Estimates for ideal, clean interfaces

Q: What does surrogate r2SCAN+rVV10 give for a NiSb(0001)/Ca3SiO(110) stack (remark: this method failed a lab check: work of separation)?
A: The work of separation is 2.12 J m⁻².

Q: What does surrogate r2SCAN+rVV10 give for a cubic La(100)/LaMg3(111) stack?
A: The work of separation is 1.49 J m⁻².

Q: What does surrogate r2SCAN+rVV10 give for a Re(0001)/GaPO4(0001) stack (remark: this method failed a lab check: work of separation)?
A: The work of separation is 2.38 J m⁻².

Q: What does surrogate r2SCAN+rVV10 give for a SiS2(110)/BaWO4(112) stack?
A: The work of separation is 0.24 J m⁻².

Task: estimate the surrogate r2SCAN+rVV10 result for a hexagonal C(0001)/LaNi2(111) stack.
Answer: work of separation 1.17 J m⁻²

Task: estimate the surrogate r2SCAN+rVV10 result for a MoP2(010)/NaErS2(10-14) stack (remark: this method failed a lab check: work of separation).
Answer: work of separation 0.48 J m⁻²

Task: estimate the surrogate r2SCAN+rVV10 result for a Zr5Te6(10-11)/Na(100) stack.
Answer: work of separation 0.81 J m⁻²

Task: estimate the surrogate r2SCAN+rVV10 result for a Ta(110)/SrZnF4(112) stack (remark: this method failed a lab check: work of separation).
Answer: work of separation 1.43 J m⁻²